Q: What does ML-DFT-r2SCAN give for orthorhombic VMg₃N₃ (Cmcm, no. 63)?
A: The hole effective mass is 0.97 m_e.

Task: estimate the ML-r2SCAN+rVV10 result for orthorhombic HgSc₃Cs₂Se₆S₂ (Pbam, no. 55).
Answer: hole effective mass 1.34 m_e

Q: What does ML-r2SCAN+rVV10 give for C12H12N2O3S (P-1)?
A: The hole effective mass is 9.1 m_e.

Task: estimate the ML-DFT-r2SCAN result for triclinic Os₄Ag₃CuI₈O₃₂ (P1̄, no. 2).
Answer: hole effective mass 10.6 m_e

Q: What does ML-r2SCAN+rVV10 give for tetragonal MgAg₂SiTe₄ (I4̄2m, no. 121)?
A: The hole effective mass is 0.59 m_e.

Q: What does ML-DFT-r2SCAN give for Ag3(AsO4)2 (P1)?
A: The hole effective mass is 3.8 m_e.

Task: estimate the ML-DFT-r2SCAN result for Ba2P2O7 (Imma).
Answer: hole effective mass 2.80 m_e

Task: estimate the ML-DFT-r2SCAN result for tetragonal RhSrHgF₆ (P4̄2m, no. 111).
Answer: hole effective mass 10.6 m_e

Q: What does ML-r2SCAN+rVV10 give for monoclinic C₈H₁₆I₂S₂Se (C2/c, no. 15)?
A: The hole effective mass is 5.6 m_e.

Q: What does ML-r2SCAN+rVV10 give for Ce2Mn2SiSnS12 (Aea2)?
A: The hole effective mass is 4.8 m_e.

Task: estimate the ML-r2SCAN+rVV10 result for hexagonal CrK₆P₄ (P6₃mc, no. 186).
Answer: hole effective mass 2.73 m_e

Q: What does ML-DFT-r2SCAN give for RbCs3P2O5 (Cm)?
A: The hole effective mass is 2.50 m_e.

Q: What does ML-r2SCAN+rVV10 give for orthorhombic MnGdKSe₃ (Cmcm, no. 63)?
A: The hole effective mass is 2.67 m_e.

Task: estimate the ML-DFT-r2SCAN result for orthorhombic AlPrO₃ (Pnma, no. 62).
Answer: hole effective mass 2.11 m_e

Q: What does ML-DFT-r2SCAN give for Na3MgNbGe4O15 (P-1)?
A: The hole effective mass is 8.8 m_e.

Task: estimate the ML-DFT-r2SCAN result for monoclinic AlGaLa₂O₆ (C2/m, no. 12).
Answer: hole effective mass 1.59 m_e